Machine-learning estimates, not calculations

cuprite Cu2O, Cu at an interstitial site with the Ti_Cu substitutional defect as its nearest neighbour by ML-estimated HSE06 (remark: shallow levels aren't counted) → E(+2/+1) − E_VBM 0.84 eV
zinc-blende InP, -3 state of Al_In bound to a nearest-neighbour In vacancy by ML-predicted HSE06 → migration barrier 2.33 eV
alpha-BeO, nearest-neighbor pair of interstitial H and Si on the Be site by ML-estimated HSE06 → binding energy at E_F = mid-gap 1.48 eV
InGaZnO4 [P2/m], I on O's site next to interstitial O, an ordered alloy by ML-estimated HSE06 → complex binding energy with E_F at mid-gap 0.1 eV
wurtzite AlN, Al vacancy paired with a C atom at an interstitial site by surrogate HSE06 → association energy for v_Al(-1) + C_i(+1) → v_Al–C_i(0) 5.65 eV
HfZrO4 [Pc], single Sc atom replacing Hf directly beside one P atom in place of a host Zr atom, an ordered alloy by ML-estimated HSE06 → neutral complex dissociation energy 4.27 eV
BN [F-43m], Pd atom at an interstitial site, q = +1, zinc-blende by ML-r2SCAN → energy barrier for diffusion (excluding formation) 0.97 eV
Si2N2O, interstitial C atom [0], orthorhombic by ML-estimated HSE06 → migration enthalpy 1.96 eV
α-quartz SiO2 [P3221], first-neighbour pair formed by Ga at a site normally held by Si and Sn occupying one Si site by ML-predicted HSE06 (remark: shallow levels aren't counted) → +1/0 level relative to the VBM 0.16 eV
4H-SiC, one As atom in place of a host C atom next to one As atom in place of a host Si atom by ML-estimated HSE06 (remark: shallow levels aren't counted) → transition level above valence band (+1/0) 2.65 eV
α-Al2O3, interstitial Ta in the +1 charge state by ML-r2SCAN → hopping barrier for long-range diffusion 2.78 eV
β-Si3N4, first-neighbour pair formed by the I_N substitutional defect and Fe on the Si sublattice by ML-estimated HSE06 → binding energy with pair and constituents neutral 5.32 eV
bulk 2H-WS2, single C atom replacing S as a nearest neighbour of one Sr atom in place of a host W atom by ML-HSE06 → neutral-state association energy 1.29 eV
bixbyite In2O3, Ni_i defect in the first coordination shell of Mg substituting for In by estimated HSE06 → binding energy with the Fermi level at mid-gap 1.41 eV
fluorite CaF2, 0 state of the Te_F-V_F pair by ML-HSE06 → activation energy for migration 2.16 eV
beta-Ga2O3 [C2/m], La_Ga-V_O complex by ML-estimated HSE06 (remark: shallow levels aren't counted) → energy of the +2/0 transition above the valence band top 3.02 eV